Machine-learning estimates, not calculations

Task: estimate the ML-estimated HSE06 result for the first-neighbour pair formed by one Sn atom in place of a host In atom and a single Mg atom replacing In in In0.5Ga0.5As, with In and Ga in alternate (001) planes (the real alloy is mostly random).
Answer: fixed-charge binding energy for Mg_In(-1) + Sn_In(+1) → Mg_In–Sn_In(0) 0.24 eV

Task: estimate the ML-predicted HSE06 result for substitutional Te on the Ge site with one As atom in place of a host Ge atom as its nearest neighbour in α-Ge.
Answer: fixed-charge binding energy for As_Ge(+1) + Te_Ge(+2) + e⁻ → As_Ge–Te_Ge(+2) -0.25 eV

Q: What does ML-HSE06 give for Ag in place of one Si atom next to an Al_Si substitution in β-Si3N4?
A: The stabilization energy of the pair in Ag_Si(0) + Al_Si(0) → Ag_Si–Al_Si(0) is 0.51 eV.

Task: estimate the ML-predicted HSE06 result for Al substituting for In next to substitutional Ti on the In sublattice in cubic InP [F-43m].
Answer: neutral binding energy -0.03 eV